Estimates, from a fitted model

entry: Bi1 Cl1 Hg3 S4 | ML-estimated index of refraction | 2.79
Among its properties, CoTl₂H₁₂C₁₄S₂ has an ML-estimated index of refraction of 2.00.
Under ambient conditions, Hf2N2O has an ML-estimated index of refraction of 2.56.
If I recall correctly, Fe₀.₇Mg₀.₂Mn₀.₀₉₇Cr₀.₀₀₃O₂H₂ has an ML-estimated index of refraction of 1.73.